# ML estimates for real and hypothetical materials

According to ML-DFT-r2SCAN, Cr2FeNV [P4/mmm] has an interband ε2 at 1.25 eV of 30.8.
According to ML-DFT-r2SCAN, Ag3Ni2Sc2 [P4/mbm] has an interband ε2 at 1.25 eV of 25.6.
According to ML-DFT-r2SCAN, Fe8Ga2In7Sn2Ti4 [C2/m] has an interband ε2 at 1.25 eV of 30.1.
At the ML-DFT-r2SCAN level, AuIn3Sr2 [P2_1/c] shows an interband ε2 at 1.25 eV of 27.9.
At the ML-DFT-r2SCAN level, Ag5Ge2In [Pbam] shows an interband ε2 at 1.25 eV of 30.8.
At the ML-DFT-r2SCAN level, HfRh6Y [Pmm2] shows an interband ε2 at 1.25 eV of 47.9.
According to ML-DFT-r2SCAN, AlCu3Ho3Si2 [Amm2] has an interband ε2 at 1.25 eV of 21.7.
At the ML-DFT-r2SCAN level, ZrAgZn6 [P-4m2] shows an interband ε2 at 1.25 eV of 30.1.
At the ML-DFT-r2SCAN level, YSc4Rh5 [P4/mmm] shows an interband ε2 at 1.25 eV of 23.5.
According to ML-DFT-r2SCAN, Hf3Te [P6_3/mmc] has an interband ε2 at 1.25 eV of 26.0.
According to ML-DFT-r2SCAN, Nb3Pd4 [I4/mmm] has an interband ε2 at 1.25 eV of 35.3.
According to ML-DFT-r2SCAN, CaAgZnGa [Pmmm] has an interband ε2 at 1.25 eV of 30.4.